Estimates for ideal, clean interfaces

Pm-3m ErMg(110) on Pm-3m SrTiO3(110) was studied in estimated r²SCAN+rVV10 (remark: this method failed a lab check: work of separation), where its work of separation equals 2.66 J/m².
Within estimated r²SCAN+rVV10, Pt(111)/Ti-terminated Ti₃SiC₂(0001) (312 MAX structure) (remark: this method has passed no lab check, and failed one on pairs that react) is found to have a work of separation of 6.2 J/m².
SrAg₅(101̄0) [P6/mmm]/AuSn₄(001) [Ccce] was studied in estimated r²SCAN+rVV10, where its work of separation equals 1.44 J/m².
Ta₂Se(001) [P4/nmm]/WN(0001) [P6̄m2] was studied in estimated r²SCAN+rVV10, where its work of separation equals 1.5 J/m².
Within estimated r²SCAN+rVV10, NiAs(101̄0) [P6₃/mmc]/Li₂S(111) [Fm3̄m] (remark: this method failed a lab check: work of separation) is found to have a work of separation of 0.42 J/m².
Within estimated r²SCAN+rVV10, CuAu(001) [P4/mmm]/NiGe(101) [Pnma] is found to have a work of separation of 3.12 J/m².
Fm-3m KI(100) on Fm-3m PbTe(100) was studied in estimated r²SCAN+rVV10, where its work of separation equals 0.22 J/m².
P-6m2 MoC(10-10) on P63mc CuI(11-20) was studied in estimated r²SCAN+rVV10 (remark: this method failed a lab check: work of separation), where its work of separation equals 1.23 J/m².
Within estimated r²SCAN+rVV10, FeNi(001) [P4/mmm]/W(110) [Pm3̄n] is found to have a work of separation of 5.39 J/m².
NiSi(111) [Pnma]/NbN(100) [Fm3̄m] was studied in estimated r²SCAN+rVV10, where its work of separation equals 2.58 J/m².
Fm-3m Co2FeGa(111) on R-3m Bi(0001) was studied in estimated r²SCAN+rVV10, where its work of separation equals 1.81 J/m².
Within estimated r²SCAN+rVV10, Hf₂Si(001) [I4/mcm]/Mn₂Au(103) [I4/mmm] is found to have a work of separation of 3.31 J/m².
Within estimated r²SCAN+rVV10, AgMg(110) on LiF(001) (rock salt structure) (remark: this method failed a lab check: a work of adhesion's change between two substrates) is found to have a work of separation of 0.48 J/m².
Within estimated r²SCAN+rVV10, LaSe(100) [Fm3̄m]/Cu₃Al(021) [Pmmn] is found to have a work of separation of 1.89 J/m².
Within estimated r²SCAN+rVV10, I41/amd Sn(110) on I-43d Y2C3(100) is found to have a work of separation of 1.86 J/m².
Within estimated r²SCAN+rVV10, NiSi(001) [Pnma]/KLaO₂(0001) [R3̄m] (remark: this method failed a lab check: work of separation) is found to have a work of separation of 0.48 J/m².
Within estimated r²SCAN+rVV10, F-43m GaSb(100) on R-3m LaCuO2(01-12) is found to have a work of separation of 0.81 J/m².
Within estimated r²SCAN+rVV10, P-3m1 Ba3MgNb2O9(0001) on P-3m1 Ba5Ta4O15(0001) is found to have a work of separation of 1.76 J/m².
TaMoN(001) [P4/nmm]/PdGe(111) [Pnma] was studied in estimated r²SCAN+rVV10, where its work of separation equals 1.65 J/m².
Within estimated r²SCAN+rVV10, Cr(110) [Im3̄m]/Ni₃Se₂(101̄1) [R32] is found to have a work of separation of 2.48 J/m².
Mo₃Ge(100) [Pm3̄n]/YSi₂(001) [I4₁/amd] was studied in estimated r²SCAN+rVV10, where its work of separation equals 3.46 J/m².
I41md TaAs(103) on Pnnm CrB4(100) was studied in estimated r²SCAN+rVV10, where its work of separation equals 3.33 J/m².
Within estimated r²SCAN+rVV10, CdSe(0001)A [P6₃mc]/GaSb(111)B [F4̄3m] is found to have a work of separation of 1.41 J/m².
Within estimated r²SCAN+rVV10, Ti₂AlC(0001) [P6₃/mmc]/Be₂C(111) [Fm3̄m] (remark: this method failed a lab check: work of separation) is found to have a work of separation of 3.92 J/m².
KCl(100) [Fm3̄m]/BaMgF₄(010) [Cmc2₁] was studied in estimated r²SCAN+rVV10, where its work of separation equals 0.29 J/m².
Within estimated r²SCAN+rVV10, P42/mnm MoO2(100) on Pm-3m HoRh(110) is found to have a work of separation of 2.74 J/m².
V₂AlC(0001) [P6₃/mmc]/SnNb₂O₆(001) [C2/c] was studied in estimated r²SCAN+rVV10 (remark: this method failed a lab check: work of separation), where its work of separation equals 2.74 J/m².
R-3m AgInO2(01-12) on F-43m GaP(110) was studied in estimated r²SCAN+rVV10, where its work of separation equals 0.96 J/m².
K(110) on SiO2(100) (rutile structure) was studied in estimated r²SCAN+rVV10 (remark: this method failed a lab check: a work of adhesion's change between two substrates), where its work of separation equals 0.78 J/m².
Al(111)/NiGe(011) (MnP structure) was studied in estimated r²SCAN+rVV10 (remark: this method has passed no lab check, and failed one on pairs that react), where its work of separation equals 1.96 J/m².
Within estimated r²SCAN+rVV10, Ca(001)/Ta-terminated TaN(0001) (tungsten carbide structure) (remark: this method has passed no lab check, and failed one on pairs that react) is found to have a work of separation of 2.49 J/m².
C2/m Hf2Te(001) on Fm-3m Cu(110) was studied in estimated r²SCAN+rVV10, where its work of separation equals 1.87 J/m².